Compound & Space group & Case & Theory & Remark & Result \\
\hline
Cd3Te2Se & P4/nbm & - & ML-G0W0 with spin-orbit coupling & - & predicted band gap 1.46 eV \\
BaTh2O6 & Cmcm & - & ML-r²SCAN & - & electronic permittivity by r2SCAN 4.26 \\
BaAu3GaS4 & I41/acd & Au and Ga on each other's sites, charge: 0 & ML-r²SCAN & - & energy to exchange two nearby atoms 1.94 eV \\
a-Ga2O3-ZnO-Al2O3-SnO2 (31.8 mol% ZnO, 16.7 mol% SnO2 and 10.6 mol% Al2O3, balance Ga2O3) & - & - & ML-r2SCAN+rVV10 & a learned potential made the glass & Young's modulus 117 GPa \\
(010) Sc4TiN5 surface & Pc & - & ML-r2SCAN+rVV10 & - & work function 2.49 eV \\
TaMoN contact to CdTe(001) & - & - & ML-r²SCAN & - & interface energy 0.38 J/m² \\
HfSiS/monolayer ZrS2 contact & - & - & ML-r2SCAN+rVV10 & - & unrelaxed work of separation 0.27 J/m² \\
a-La0.56Si0.41Ti0.03OxNy (N/(N+O) = 0.23) & - & - & ML-HSE & a learned potential made the glass & predicted gap with tail states 4.14 eV \\
BiSb5Pd4Se11 & R3m & - & ML-r²SCAN & - & formation energy -0.33 eV per atom \\
Ca2CdO2Cl2 & C2/m & - & ML-r²SCAN & - & electron effective mass 0.47 electron masses \\
(CH4)2WBr6 & P4/mnc & - & ML-r2SCAN+rVV10 & - & electron effective mass 2.55 electron masses \\
AgBi2Se3Cl & P21/m & W on Bi's site, in the growth that favours it most & ML-r2SCAN+rVV10 with HSE06 band edges & further charges may be stable & formation energy with Fermi level in mid gap 2.37 eV \\
Cs2LiMgAgHgTe4 & P63/mmc & neutral Ag vacancy, Ag-rich & ML-r2SCAN+rVV10 & - & formation energy 0.73 eV \\
Pd2As contact to 4H-SiC(000-1) & - & - & ML-r2SCAN with HSE06 band edges & this method failed a lab check & electron barrier 1.07 eV \\
Tm2ZnSn2 & C2/m & - & ML-r²SCAN & - & bulk modulus 74 GPa \\
(0001) Ba8Pt3S surface & R-3m & - & ML-r²SCAN & - & surface energy 0.24 J/m² \\
Cu3TaTe4 & Fmm2 & Ta vacancy defect (Vac_{Ta}) & ML-HSE & further charges may be stable & transition level above valence band (0/-1) 0.58 eV \\
amorphous SiO2/HfO2 with a mixed-oxide dipole layer (75% P, 25% Pa) & - & - & ML-r²SCAN & a learned potential made the glass; this method failed a lab check; the HfO2 is largely crystalline & threshold shift -0.555 V \\
Fm-3m Na2O(111) on R-3m KBiS2(11-20) & - & - & ML-r2SCAN+rVV10 with HSE06 band edges & - & valence offset (film less substrate) -0.31 eV \\
ScHf5C6 & Immm & - & ML-r²SCAN & - & bulk modulus 234 GPa \\
La-terminated La2SiO5(010)/Na(110) interface & - & - & ML-r2SCAN+rVV10 & this method failed a lab check & work of separation 0.57 J/m² \\
amorphous HfO2 with a ScV overlayer & - & - & ML-r²SCAN & a learned potential made the glass & unrelaxed work of separation 4.00 J/m² \\
Hf2Co2InSb & I-42d & - & ML-G0W0 with spin-orbit coupling & - & predicted band gap 0.90 eV \\
Al11Hf16Ti73 metallic glass & - & - & ML-r²SCAN & a learned potential made the glass & formation energy 0.01 eV/atom \\